Machine-learning estimates, not calculations

We ran ML-predicted r2SCAN+rVV10 on P4/nmm LaCuOS(001) on Fm-3m NaF(100) and found that its interfacial work of separation is 0.4 J m⁻². We ran ML-predicted r2SCAN+rVV10 on orthorhombic CaH2 (001) with a fcc Au (100) overlayer (remark: this method failed a lab check: work of separation) and found that its interfacial work of separation is 1.2 J m⁻². When cubic Ge (100) with a rock-salt NiO (100) overlayer is calculated with ML-predicted r2SCAN+rVV10, the interfacial work of separation is 0.8 J m⁻². When WC-type MoP (10-10) with a tetragonal V5Si3 (100) overlayer is calculated with ML-predicted r2SCAN+rVV10, the interfacial work of separation is 4.5 J m⁻². When orthorhombic Ba3P4 (100) with a cubic LaMg2 (100) overlayer is calculated with ML-predicted r2SCAN+rVV10 (remark: this method failed a lab check: work of separation), the interfacial work of separation is 1.5 J m⁻². When cubic CeO2 (110) with a tetragonal FePt (100) overlayer is calculated with ML-predicted r2SCAN+rVV10 (remark: this method failed a lab check: work of separation), the interfacial work of separation is 2.8 J m⁻². We ran ML-predicted r2SCAN+rVV10 on cubic TiRu (100) with a rhombohedral Ti8C5 (0001) overlayer and found that its interfacial work of separation is 5.2 J m⁻². When cubic ZnS (100) with a cubic Cu3VS4 (100) overlayer is calculated with ML-predicted r2SCAN+rVV10, the interfacial work of separation is 0.9 J m⁻².